Surrogate-model predictions

| Crystal | Functional | Remark | Result |
|---|---|---|---|
| Pb(111)–diamond-type C(111) interface | ML-r²SCAN+rVV10 | this method failed its lab check | reversible work per unit area to separate the interface into two free surfaces 0.6 J/m2 |
| tetragonal RbN3(001) with a tetragonal BiOBr(001) overlayer | ML-r²SCAN+rVV10 | - | work per unit area to separate the interface into two free surfaces 0.23 J/m2 |
| C2/m Ti8Se3(001) on P63/mmc BN(0001) | ML-r²SCAN+rVV10 | this method failed a lab check: work of separation | work per unit area to separate the interface into two free surfaces 0.62 J/m2 |
| Pd(001)–Ta-terminated tungsten carbide-type TaN(0001) interface | ML-r²SCAN+rVV10 | this method has passed no lab check, and failed one on pairs that react | reversible work per unit area to separate the interface into two free surfaces 5.88 J/m2 |
| δ-Ni2Si(101) with an orthorhombic SrSn(010) overlayer | ML-r²SCAN+rVV10 | - | work per unit area to separate the interface into two free surfaces 1.64 J/m2 |
| Ag(001)–Ga-terminated Ti2GaC(0001) interface | ML-r²SCAN+rVV10 | this method has passed no lab check, and failed one on pairs that react | reversible work per unit area to separate the interface into two free surfaces 2.14 J/m2 |
| tetragonal LaCuOSe(100) with a cubic CdS(110) overlayer | ML-r²SCAN+rVV10 | - | work per unit area to separate the interface into two free surfaces 0.64 J/m2 |
| tetragonal HfO2(100) with a half-Heusler YNiSb(110) overlayer | ML-r²SCAN+rVV10 | - | work per unit area to separate the interface into two free surfaces 1.55 J/m2 |
| delafossite PtCoO2(01-12) with a monoclinic Nb6C5(11-1) overlayer | ML-r²SCAN+rVV10 | - | work per unit area to separate the interface into two free surfaces 3.12 J/m2 |
| Fd-3m YIr2(100) on I-4 Cu2ZnSnS4(001) | ML-r²SCAN+rVV10 | this method failed a lab check: work of separation | work per unit area to separate the interface into two free surfaces 3.01 J/m2 |
| hexagonal TiB2(10-11) with a fcc Pb(110) overlayer | ML-r²SCAN+rVV10 | - | work per unit area to separate the interface into two free surfaces 1.49 J/m2 |
| fcc Al(110) with a hexagonal Hf5Ge3(10-11) overlayer | ML-r²SCAN+rVV10 | - | work per unit area to separate the interface into two free surfaces 2.83 J/m2 |
| rhombohedral NiS(11-20) with a monoclinic Ni5Ge3(110) overlayer | ML-r²SCAN+rVV10 | - | work per unit area to separate the interface into two free surfaces 1.91 J/m2 |
| β-W(110) with a NiAs-type RhTe(10-10) overlayer | ML-r²SCAN+rVV10 | - | work per unit area to separate the interface into two free surfaces 3.34 J/m2 |
| B2 HoRh(111) with a tetragonal TiAl(101) overlayer | ML-r²SCAN+rVV10 | - | work per unit area to separate the interface into two free surfaces 3.46 J/m2 |
| spinel MgSc2S4(100) with a hexagonal Nb3Te4(10-10) overlayer | ML-r²SCAN+rVV10 | this method failed a lab check: work of separation | work per unit area to separate the interface into two free surfaces 0.89 J/m2 |
| Rh(111)–CaSnO3(001) interface | ML-r²SCAN+rVV10 | this method failed a lab check: a work of adhesion's change between two substrates | reversible work per unit area to separate the interface into two free surfaces 1.97 J/m2 |
| hexagonal Dy(0001) with a CsCl-type NdCd(111) overlayer | ML-r²SCAN+rVV10 | - | work per unit area to separate the interface into two free surfaces 2.09 J/m2 |
| rhombohedral Pt3Te4(0001) with an orthorhombic YGe3(001) overlayer | ML-r²SCAN+rVV10 | - | work per unit area to separate the interface into two free surfaces 0.96 J/m2 |
| tetragonal Cu2ZnGeS4(110) with a cubic LuRh2(110) overlayer | ML-r²SCAN+rVV10 | this method failed a lab check: work of separation | work per unit area to separate the interface into two free surfaces 2.33 J/m2 |
| Pm-3m CoGa(110) on Fm-3m ThSe(100) | ML-r²SCAN+rVV10 | - | work per unit area to separate the interface into two free surfaces 2.51 J/m2 |
| Na(110)–ZrSi(210) interface | ML-r²SCAN+rVV10 | this method has passed no lab check, and failed one on pairs that react | reversible work per unit area to separate the interface into two free surfaces 1.06 J/m2 |
| P-3m1 AgScSe2(10-10) on Pmn21 Cu2MgSiSe4(010) | ML-r²SCAN+rVV10 | - | work per unit area to separate the interface into two free surfaces 0.65 J/m2 |
| P63/mmc Ta2AlC(0001) on P21/c Pd7Se2(10-1) | ML-r²SCAN+rVV10 | - | work per unit area to separate the interface into two free surfaces 4.67 J/m2 |